Approximate values from a learned model for real and hypothetical materials (not first-principles results)

crystal & theory & remark & work of separation [J/m²] \\
\hline
LiCl(100) on top of MoO3(100) & ML-r2SCAN+rVV10 & this method failed a lab check & 0.17 \\
Fm-3m Ag(100) on P63/mmc InGaO3(11-20) & ML-r2SCAN+rVV10 & this method failed a lab check & 1.21 \\